Surrogate-model predictions

When the Au–Au complex (AuSi–AuSi) in Si-I is calculated with surrogate HSE06, the E_b for p-type limit, E_F = E_v (energy cost of separating the pair) is 1.26 eV.
We ran estimated HSE06 on the Fe–Li complex (Fe_Al–Li_i) in alpha-Al2O3 (R-3c, #167) and found that its E_b for neutral pair from neutral constituents (energy cost of separating the pair) is 4.64 eV.
We ran ML-estimated HSE06 on the Cu–Cu complex (Cu_Hf–Cu_i) in monoclinic HfO2 (P2_1/c, #14) and found that its E_b for Cu_Hf′ + Cu_i^{••} ⇌ (Cu_Hf–Cu_i)^{•} (energy cost of separating the pair) is 1.53 eV.